Estimates, from a fitted model

Each compound, then its ML-estimated elastic constant C11 [GPa]
YNi₂W₂C | 341
CrNiMg | 161
Co₂Mo₃Se₈ | 122
PbCl3 | 29.9
V₀.₉₆Cr₀.₀₄ | 241
Ti₀.₈₇Ni₁.₁₃ | 199
LiBrO₃ | 67
K₂IrI₆ | 20.8
PrGa₆ | 111
Lu₂Al₃Ni | 166
B0.06Eu0.94O0.96 | 192
AlGa₁₄As₃P₁₂ | 135
Rb₀.₇₅Cs₀.₂₅CdF₃ | 105
YFe₂B₂C | 315
Al₀.₂Si₀.₆Co₆.₃₂V₀.₈₈ | 267
Pd₀.₉₉Hf₀.₀₁ | 227
Ho₂VB₈Rh₈ | 382
Sc₃S₂ | 169
ScSF | 149
CdTe₀.₀₈S₀.₉₂ (F4̄3m) | 75
Dy₂Ge₂S₇ | 88
GaVO₄ | 223
PbMg₀.₀₈Nb₀.₉₂O₃ | 171
Yb0.12Pd0.88 | 204
Nb₀.₂₃Mo₀.₇₇ | 425
Nb₀.₅₄Mo₀.₄₆ | 362
Sr₃Ta₆Se₄O₂₆ | 146
DyBa₂PO₆ | 241
Mn₀.₉₆Fe₀.₀₄F₂ | 107
PbMg₀.₂₄Nb₀.₇₆O₃ | 150
K0.95Na0.05F | 64
P₃Mo₅ | 381